# Surrogate-model predictions for materials that may not exist

We ran ML-r2SCAN+U and HSE06 on Nb5Se2Br15O3 (space group Cm) and found that its piezoelectric stress coefficient e33 maximized over crystal orientation is 0.4 C/m².
When NiY2O4 (space group P4122) is calculated with ML-r2SCAN+U and HSE06, the piezoelectric stress coefficient e33 maximized over crystal orientation is 0.0 C/m².